Learned estimates of DFT results for known or invented materials:

ML-DFT (r2SCAN) predicts that Mg₅HfTi₂N₈ (P2/m, no. 10) has a modulus of elasticity in shear of 133 GPa.
ML-r²SCAN+rVV10 predicts that Ag2SrAl2O2N2 (P42/m) has a modulus of elasticity in shear of 45.0 GPa.
ML-r²SCAN+U+rVV10 predicts that MnNbVO6 (P21/m) has a modulus of elasticity in shear of 49.0 GPa.
ML-DFT (r2SCAN) predicts that CaHfPt₄Ga₂ (P6̄m2, no. 187) has a modulus of elasticity in shear of 47.7 GPa.